Estimated by a model fitted to DFT

Q: What does estimated r2SCAN+rVV10 give for SrSn(010) on Ni(110)?
A: The work of separation is 1.99 J/m².

Task: estimate the estimated r2SCAN+rVV10 result for R-3m B(01-12) on Cmc21 Si2N2O(110).
Answer: work of separation 3.29 J/m²

Task: estimate the estimated r2SCAN+rVV10 result for ferroelectric orthorhombic ZrO2(100) on LiTa3O8(110).
Answer: work of separation 1.03 J/m²

Q: What does estimated r2SCAN+rVV10 give for Li(110) on a Li2O(110) (antifluorite type) substrate (remark: this method failed a lab check: a work of adhesion's change between two substrates)?
A: The work of separation is 0.89 J/m².

Q: What does estimated r2SCAN+rVV10 give for Pnma FeB(110) on I41/amd Mo2N(001)?
A: The work of separation is 3.49 J/m².

Task: estimate the estimated r2SCAN+rVV10 result for Cu2SnTe3(121) on LiPd(10-11).
Answer: work of separation 1.83 J/m²

Q: What does estimated r2SCAN+rVV10 give for Nb3Se4(10-10) on InBi(001)?
A: The work of separation is 0.81 J/m².

Q: What does estimated r2SCAN+rVV10 give for BeO(11-20) on RuGa2(010)?
A: The work of separation is 0.55 J/m².

Task: estimate the estimated r2SCAN+rVV10 result for P4/mmm MnPt(101) on Fm-3m Au(111).
Answer: work of separation 2.68 J/m²

Q: What does estimated r2SCAN+rVV10 give for Ti3Al(10-10) on Y2BiO2(103)?
A: The work of separation is 2.4 J/m².

Q: What does estimated r2SCAN+rVV10 give for Fm-3m TbTe(100) on Pnnm In4Se3(010) (remark: this method failed a lab check: work of separation)?
A: The work of separation is 0.41 J/m².

Q: What does estimated r2SCAN+rVV10 give for Pm-3m VTc(100) on R-3m NaRhO2(10-14) (remark: this method failed a lab check: work of separation)?
A: The work of separation is 4.83 J/m².